Surrogate-model predictions

## film of hexagonal Cr<sub>2</sub>AlC(10-10) on tetragonal ZnSnSb<sub>2</sub>(110)
ML-r2SCAN+rVV10 results
remark: this method failed a lab check: work of separation
work per unit area to separate the interface into two free surfaces: 1.4 J m-2

## film of hexagonal Hf(10-10) on cubic AgI(110)
ML-r2SCAN+rVV10 results
remark: this method failed a lab check: work of separation
work per unit area to separate the interface into two free surfaces: 1.7 J m-2

## film of cubic ZrMo<sub>2</sub>(100) on hexagonal Pm(0001)
ML-r2SCAN+rVV10 results
work per unit area to separate the interface into two free surfaces: 3.13 J m-2

## I4/mmm K2MgH4(001) on Pnma SrSnO3(010)
ML-r2SCAN+rVV10 results
work per unit area to separate the interface into two free surfaces: 1.88 J m-2